ML estimates for known or invented materials (not simulated directly)

When BiTm3S6 [P21/m] is calculated with ML-DFT (r2SCAN), the me* is 1.1 m_e. When ThS2Cl2 [C2/m] is calculated with ML-r2SCAN+rVV10, the me* is 2.1 m_e. When HgCs8Bi6 [R-3] is calculated with ML-r2SCAN+rVV10, the me* is 1.1 m_e. When NaBeF3 [C2/c] is calculated with ML-DFT (r2SCAN), the me* is 0.6 m_e. We ran ML-DFT (r2SCAN) on LaSiB5O11 [Imma] and found that its me* is 14 m_e. When Ac4Lu4Ti3O17 [Cc] is calculated with ML-DFT (r2SCAN), the me* is 6 m_e. When C15H19NO4S [P21] is calculated with ML-r2SCAN+rVV10, the me* is 8 m_e. We ran ML-r2SCAN+rVV10 on CsRb2InBr6 [R3] and found that its me* is 0.8 m_e. We ran ML-r2SCAN+rVV10 on C15H11FO [P-1] and found that its me* is 6 m_e. When Rb2TlNiF6 [R-3] is calculated with ML-r2SCAN+U, the me* is 1.1 m_e. We ran ML-DFT (r2SCAN) on Zn2SnO4 [Pnma] and found that its me* is 0.3 m_e. We ran ML-r2SCAN+rVV10 on Cs3OI [P63/mmc] and found that its me* is 0.4 m_e. We ran ML-DFT (r2SCAN) on Sr3La3Zn2RuN12 [Cm] and found that its me* is 4 m_e. We ran ML-r2SCAN+rVV10 on Li2Si2SnHgTe4S4 [Pmn21] and found that its me* is 0.5 m_e. When BaScSb2S6 [P21/c] is calculated with ML-r2SCAN+rVV10, the me* is 0.7 m_e. We ran ML-DFT (r2SCAN) on NaZrF5 [P21/c] and found that its me* is 9 m_e. When NaCaReBiF11 [C2/c] is calculated with ML-DFT (r2SCAN), the me* is 23 m_e. When CsLaCdSe3 [Cmcm] is calculated with ML-r2SCAN+rVV10, the me* is 0.4 m_e. When NaI [Pm-3m] is calculated with ML-r2SCAN+rVV10, the me* is 0.26 m_e. We ran ML-r2SCAN+rVV10 on CsCaAsSe4 [P21/m] and found that its me* is 0.7 m_e. When (NH3)2·H2O [P21/c] is calculated with ML-r2SCAN+rVV10, the me* is 0.6 m_e. We ran ML-r2SCAN+rVV10 on C8H18N2NiS2 [P21/c] and found that its me* is 13 m_e. When Mg4NiO5 [I4/mmm] is calculated with ML-r2SCAN+U, the me* is 5 m_e. When CuAl2O4 [I-42d] is calculated with ML-DFT (r2SCAN), the me* is 9 m_e.